Within ML-r²SCAN, BaIn9Cu2Pt10Pb [P21/m] is found to have a K0 of 113 GPa.
Pb(001)/YAlO₃(100) (orthorhombic perovskite structure) was studied in ML-r2SCAN+rVV10 (remark: this method failed a lab check), where its ideal work of separation equals 0.6 J/m².
CdTe(110) covered by TiCu was studied in ML-r²SCAN, where its specific interface energy γi equals 0.3 J/m².
Within ML-r²SCAN, the Ba₂Cu₂ThSe₅ (110) surface [C2/m] (from the bulk band edges) is found to have an ionization potential of 4.9 eV.
Within ML-DD-RSH-CAM, an O vacancy in K₃AgO₂ [Ibam] (remark: further charges may be stable) is found to have an ε(+/0) − Ev of 2.1 eV.
Within ML-r²SCAN, Rh3Ta on amorphous SiO2 (remark: a learned potential made the glass) is found to have an unrelaxed Wad of 0.8 J/m².
BaZnO₂ [Cmcm] was studied in ML-HSE, where its electronic contribution to the dielectric constant equals 3.8.
glassy Si–Ti–Sc–La–O–N (11.3 at.% Si, 10.2 at.% Ti, 9.5 at.% Sc, 5.5 at.% La, 60.5 at.% O and 3.2 at.% N) was studied in ML-HSE (remark: a learned potential made the glass), where its predicted band gap including tail states equals 4.2 eV.
Within ML-r2SCAN+rVV10 with HSE06 band edges, YPt₃(100) on a CrN(100) substrate (remark: this method failed a lab check) is found to have a barrier height ΦBn of 0.5 eV.
Within ML-r2SCAN+rVV10, InNbO₄(010) covered by Ba₃P₄(010) (remark: this method failed a lab check) is found to have an ideal work of separation of 0.9 J/m².
the crystalline Nb₃HfN₄/HfO₂ interface was studied in ML-r²SCAN (remark: a learned potential made the glass), where its unrelaxed Wad equals 2.0 J/m².
The Ag–Ca antisite pair in CaAgZr₂F₁₁ [I4₁/a] (charge: 0) was studied in ML-r²SCAN, where its swap energy ΔE_swap for two nearby atoms equals 0.6 eV.
Within ML-r²SCAN, ZrTiMnAu [I4̄m2] (remark: without LO-TO splitting) is found to have a highest optical phonon frequency at Γ of 226 1/cm.
La₃ScSi₂Rh₂ [P2₁/m] was studied in ML-r²SCAN, where its predicted energy band gap equals 0.0 eV.
Within ML-r²SCAN, Sr in Ni at 900 K is found to have a free energy of grain boundary segregation of -2.2 eV.
Mg2PSe [Pmmm] was studied in ML-r²SCAN, where its high-frequency dielectric constant ε∞ (r2SCAN) equals 6.6.
Vac_O migration in SrRhV₂O₈ [P3̄m1] (path: the easiest) was studied in ML-r2SCAN on a learned potential's paths, where its barrier height for migration equals 0.8 eV.
Within ML-HSE06+SOC, AlSb/In0.625Ga0.375As on InAs(110) (remark: this method failed a lab check) is found to have a conduction band offset of the second layer with respect to the first layer of -1.4 eV.
Co(0001)/Ni₂Si(210) (Co2Si structure) was studied in ML-r2SCAN+rVV10 (remark: this method failed a lab check), where its ideal work of separation equals 4.1 J/m².
Within ML-r2SCAN+rVV10, Sn(100) on Pt-ended PtCoO2(0001) (delafossite structure) (remark: this method failed a lab check) is found to have an ideal work of separation of 4.1 J/m².
Within ML-HSE06 on a learned potential's paths, V_Zn migration in ordered ZnS₀.₇₅Se₀.₂₅ [P4̄3m] (ion charge: 2, path: the easiest) is found to have a barrier height for migration of 1.1 eV.
La8PtRhIr2 [P2/m] was studied in ML-r²SCAN, where its intraband plasma frequency equals 2.5 eV.
Within ML-r2SCAN+rVV10 with HSE06 band edges, Si₂CN₄(100) covered by HfSe₃(001) is found to have a valence band offset of the film with respect to the substrate of 1.2 eV.
BaSnO₃(100) covered by PdSe(001) was studied in ML-r2SCAN+rVV10 with HSE06 band edges, where its valence band offset of the film with respect to the substrate equals 1.2 eV.
Within ML-r2SCAN+rVV10 with HSE06 band edges, Ni replacing Mg in AgMg₂GaTe₄ [I4̄2m] (growth conditions giving the lowest defect formation energy) (remark: further charges may be stable) is found to have a defect formation energy at mid-gap of 0.8 eV.
C₁₂H₇ICl₂O₃S [P1̄] was studied in ML-r2SCAN+rVV10, where its conduction-band effective mass equals 7 m_e.
Within ML-r2SCAN and r2SCAN+rVV10, Ba2CdBiSb [Cmc21] is found to have an εs of 19.
Within ML-r²SCAN, the IrNb/Al₂O₃ interface (remark: a learned potential made the glass) is found to have an unrelaxed Wad of 2.7 J/m².
AlP(001) covered by Ti₂AlC was studied in ML-r²SCAN, where its specific interface energy γi equals 0.2 J/m².
Tl₂MoOF₅ [I4mm] was studied in ML-r2SCAN+U+rVV10, where its shear modulus equals 12 GPa.
Pb₂LuO₆ [P3̄1m] was studied in ML-r2SCAN+U, where its predicted energy band gap equals 0.0 eV.
A neutral Pt vacancy in La₆RuPdPt₂ [R3] (platinum chemical potential at its upper limit) was studied in ML-r²SCAN, where its energy of formation equals 2.9 eV.